SrCo2O6 (P-31m) | ML-r2SCAN | shear-wave speed cs 3.15 km/s
C3H10NO3P (P2_1) | ML-r²SCAN+rVV10 | shear-wave speed cs 2.30 km/s
Mo3VC2As2 (P3m1) | ML-r2SCAN | shear-wave speed cs 3.99 km/s
MnOs3B4 (Pmm2) | ML-r2SCAN | shear-wave speed cs 3.50 km/s
As3CNF9 (R3) | ML-r2SCAN | shear-wave speed cs 1.30 km/s
Sc2Ti5B8C3 (P3m1) | ML-r2SCAN | shear-wave speed cs 6.56 km/s
HfCo2Ir (Pbam) | ML-r2SCAN | shear-wave speed cs 2.46 km/s
LaZn2GaSi (I4mm) | ML-r2SCAN | shear-wave speed cs 2.86 km/s
CdIn2GeAs4 (I-42m) | ML-r²SCAN+rVV10 | shear-wave speed cs 2.31 km/s
MnIn2 (I4/mcm) | ML-r2SCAN | shear-wave speed cs 2.11 km/s
Fe10Bi8O27 (P1) | ML-r2SCAN | shear-wave speed cs 2.41 km/s
RhCoPt6 (Amm2) | ML-r2SCAN | shear-wave speed cs 2.13 km/s
Sc2Ir3Zn (P6_3/mmc) | ML-r2SCAN | shear-wave speed cs 2.20 km/s
Ti4TeSe (R-3m) | ML-r2SCAN | shear-wave speed cs 2.86 km/s
Ca2La6Y3Sn4Pt11 (Cmcm) | ML-r2SCAN | shear-wave speed cs 1.71 km/s
Zr3Fe2Ni (P4/mmm) | ML-r2SCAN | shear-wave speed cs 2.36 km/s
Te2AsPRh10O8 (P-1) | ML-r2SCAN | shear-wave speed cs 2.34 km/s
YNbAl2 (Cmcm) | ML-r2SCAN | shear-wave speed cs 3.40 km/s
GaSc3Te2 (Immm) | ML-r²SCAN+rVV10 | shear-wave speed cs 2.73 km/s
Li6Ta2O7 (P-1) | ML-r2SCAN | shear-wave speed cs 3.47 km/s
Ba2GaZn3Sn4 (P-4m2) | ML-r2SCAN | shear-wave speed cs 1.93 km/s
ReW3Se8 (P-6m2) | ML-r²SCAN+rVV10 | shear-wave speed cs 2.03 km/s
Mg2Pd6Te (P-62m) | ML-r2SCAN | shear-wave speed cs 1.80 km/s
C6H20N3O8P (P2_1) | ML-r²SCAN+rVV10 | shear-wave speed cs 2.45 km/s